Note: every value here is a machine-learned estimate of the named method's result; none was calculated or measured. Some random noise has been added.

Evaluating the interfacial work of separation (both surfaces relaxed, impurity retained by the one that binds it more strongly) for a film of In(101) on β-gallia-structured Al2O3(100) with 7.7e14 atoms/cm² of Cl at the interface (remark: this method failed a lab check: a work of adhesion's change between two substrates) with ML-estimated r²SCAN+rVV10 gives 0.6 J m-2.
The ML-estimated r²SCAN value of the interface segregation energy (lowest-energy interface site minus semiconductor bulk site) for Fe at an interstitial site at the interface that Si(111) forms with AgZn (remark: an idealized interface) is about -1.88 eV.
For a system consisting of chlorine at an interstitial site next to silver incorporated on the zinc sublattice in wurtzite zinc(II) oxide, the ML-estimated HSE06 binding energy for neutral pair from neutral constituents (energy cost of separating the pair) is about 1.3 eV.
The relaxed adhesion energy (work per area to split the interface, minimized over which surface keeps the impurity) obtained with ML-estimated r²SCAN+rVV10 for Cu(111) bonded to TiN(001) with P at a coverage of 0.38 ML in between (remark: this method has passed no lab check, and failed one on pairs that react) is 1.1 J m-2.
ML-estimated r²SCAN puts the segregation energy (energy change on moving the dopant from inside the semiconductor to its most stable interface site) for an interface between Ca5Ge3 (relaxed from COD 1525750) and SiGe(110) containing substitutional As on the Si site (remark: an idealized interface) at about -2.3 eV.
Here the capture energy (drop in energy on adding one neutral interstitial to the neutral cluster) for a single F interstitial held at a vacancy decorated with four Se on adjacent substitutional sites in diamond cubic Si (Fd-3m) is given by ML-estimated HSE06 as 1.3 eV.
System: the RhSn/Si(111) interface with a single Sn atom replacing Si (remark: an idealized interface); functional: ML-estimated r²SCAN; energy of segregation (dopant at the optimal interface site minus dopant in the semiconductor): -1.03 eV.
